Compound; Theory; Remark; Result
InxGa1−xAs (x = 0.75)/In0.625Ga0.375As0.125P0.875 heterojunction on a (001) GaP substrate; ML-HSE06+SOC; this method failed a lab check; valence band lineup (In0.75Ga0.25As measured from In0.625Ga0.375As0.125P0.875) 0.60 eV
In0.0625Al0.9375As0.1875Sb0.8125/In0.9375Al0.0625As0.625P0.375 heterojunction on a (001) AlP0.25Sb0.75 substrate; ML-HSE06+SOC; this method failed a lab check; valence band lineup (In0.0625Al0.9375As0.1875Sb0.8125 measured from In0.9375Al0.0625As0.625P0.375) 0.41 eV
Al0.875Ga0.125As0.25Sb0.75/In0.25Al0.3125Ga0.4375Sb heterojunction on a (110) AlSb substrate; ML-HSE06+SOC; this method failed a lab check; valence band lineup (Al0.875Ga0.125As0.25Sb0.75 measured from In0.25Al0.3125Ga0.4375Sb) -0.36 eV
ZnS1−xSex (x = 0.75)/InxAl1−xAs (x = 0.8125) heterojunction on a (001) In0.625Al0.375Sb substrate; ML-HSE06+SOC; this method failed a lab check; valence band lineup (ZnS0.25Se0.75 measured from In0.8125Al0.1875As) -0.45 eV
CdS/Hg0.25Cd0.75S0.125Se0.875 heterojunction on a (001) GaSb substrate; ML-HSE06+SOC; this method failed a lab check; valence band lineup (CdS measured from Hg0.25Cd0.75S0.125Se0.875) -0.48 eV
GaP1−xSbx (x = 0.125)/InxAl1−xAs (x = 0.125) heterojunction on a (001) InP substrate; ML-HSE06+SOC; this method failed a lab check; valence band lineup (GaP0.875Sb0.125 measured from In0.125Al0.875As) 0.50 eV
In0.4375Al0.375Ga0.1875As/AlxGa1−xP (x = 0.875) heterojunction on a (110) Ge substrate; ML-HSE06+SOC; this method failed a lab check; valence band lineup (In0.4375Al0.375Ga0.1875As measured from Al0.875Ga0.125P) 0.85 eV
In0.4375Ga0.5625As0.1875P0.8125/AlAs1−xPx (x = 0.25) heterojunction on a (001) GaAs substrate; ML-HSE06+SOC; this method failed a lab check; valence band lineup (In0.4375Ga0.5625As0.1875P0.8125 measured from AlAs0.75P0.25) 0.30 eV
In0.25Ga0.75As0.25Sb0.75/GaSb heterojunction on a (001) GaAs substrate; ML-HSE06+SOC; this method failed a lab check; valence band lineup (In0.25Ga0.75As0.25Sb0.75 measured from GaSb) -0.11 eV
Al0.9375Ga0.0625Sb/Al0.6875Ga0.3125Sb on InAs(001); ML-HSE06+SOC; this method failed a lab check; valence band lineup (Al0.9375Ga0.0625Sb measured from Al0.6875Ga0.3125Sb) -0.11 eV
In0.625Al0.375As0.6875Sb0.3125/In0.3125Al0.6875As0.4375Sb0.5625 heterojunction on a (001) In0.3125Ga0.6875Sb substrate; ML-HSE06+SOC; this method failed a lab check; valence band lineup (In0.625Al0.375As0.6875Sb0.3125 measured from In0.3125Al0.6875As0.4375Sb0.5625) 0.01 eV
In0.5625Al0.3125Ga0.125P/In0.6875Ga0.3125As0.5P0.5 heterojunction on a (001) In0.375Ga0.625As substrate; ML-HSE06+SOC; this method failed a lab check; valence band lineup (In0.5625Al0.3125Ga0.125P measured from In0.6875Ga0.3125As0.5P0.5) -0.34 eV
AlAs1−xSbx (x = 0.1875)/InxGa1−xP (x = 0.8125) heterojunction on a (001) InP substrate; ML-HSE06+SOC; this method failed a lab check; valence band lineup (AlAs0.8125Sb0.1875 measured from In0.8125Ga0.1875P) 0.19 eV
InP/Zn0.8125Mg0.1875S0.375Te0.625 heterojunction on a (001) InP substrate; ML-HSE06+SOC; this method failed a lab check; valence band lineup (InP measured from Zn0.8125Mg0.1875S0.375Te0.625) -0.08 eV
Ge1−xSnx (x = 0.03125)/Ge heterojunction on a (001) Si substrate; ML-HSE06+SOC; this method failed a lab check; valence band lineup (Ge0.96875Sn0.03125 measured from Ge) 0.07 eV
In0.25Ga0.75As0.3125Sb0.6875/In0.8125Al0.1875As0.875Sb0.125 on AlAs0.3125Sb0.6875(001); ML-HSE06+SOC; this method failed a lab check; valence band lineup (In0.25Ga0.75As0.3125Sb0.6875 measured from In0.8125Al0.1875As0.875Sb0.125) 0.46 eV
ZnxMg1−xSe (x = 0.9375)/AlP heterojunction on a (001) GaAs substrate; ML-HSE06+SOC; this method failed a lab check; valence band lineup (Zn0.9375Mg0.0625Se measured from AlP) -0.13 eV
InAs1−xPx (x = 0.8125)/InxGa1−xAs (x = 0.5) heterojunction on a (001) InP substrate; ML-HSE06+SOC; this method failed a lab check; valence band lineup (InAs0.1875P0.8125 measured from In0.5Ga0.5As) -0.32 eV
In0.0625Al0.875Ga0.0625As/Al0.625Ga0.375As0.125Sb0.875 heterojunction on a (001) GaP substrate; ML-HSE06+SOC; this method failed a lab check; valence band lineup (In0.0625Al0.875Ga0.0625As measured from Al0.625Ga0.375As0.125Sb0.875) -1.28 eV
Si0.71875Ge0.21875Sn0.0625/InxAl1−xAs (x = 0.125) heterojunction on a (001) In0.25Ga0.75As substrate; ML-HSE06+SOC; this method failed a lab check; valence band lineup (Si0.71875Ge0.21875Sn0.0625 measured from In0.125Al0.875As) 0.61 eV
In0.5625Al0.1875Ga0.25As0.75Sb0.25/InP0.6875Sb0.3125 on InAs(001); ML-HSE06+SOC; this method failed a lab check; valence band lineup (In0.5625Al0.1875Ga0.25As0.75Sb0.25 measured from InP0.6875Sb0.3125) 0.05 eV
CdTe/Cd0.625Mg0.375Te on In0.8125Al0.1875Sb(001); ML-HSE06+SOC; this method failed a lab check; valence band lineup (CdTe measured from Cd0.625Mg0.375Te) 0.25 eV
Hg0.6875Zn0.1875Cd0.125Te/MgTe heterojunction on a (001) CdTe substrate; ML-HSE06+SOC; this method failed a lab check; valence band lineup (Hg0.6875Zn0.1875Cd0.125Te measured from MgTe) 1.01 eV
GaAs0.125Sb0.875/In0.5Al0.5P on In0.1875Al0.8125As(110); ML-HSE06+SOC; this method failed a lab check; valence band lineup (GaAs0.125Sb0.875 measured from In0.5Al0.5P) 1.67 eV